Machine-learning estimates, not calculations

surrogate r2SCAN+rVV10 run on YGa2(10-11)/Na3AgO2(001) (remark: this method failed a lab check: work of separation) finished: work of separation W_sep = 0.98 J m⁻²
surrogate r2SCAN+rVV10 run on P-3m1 PtTe2(0001) on P21/m Ir4Si5(10-1) finished: work of separation W_sep = 1.07 J m⁻²
surrogate r2SCAN+rVV10 run on SiGe(110)/CuAlSe2(110) finished: work of separation W_sep = 1.74 J m⁻²
surrogate r2SCAN+rVV10 run on WC(10-10)/PdSe2(001) (remark: this method failed a lab check: work of separation) finished: work of separation W_sep = 1.02 J m⁻²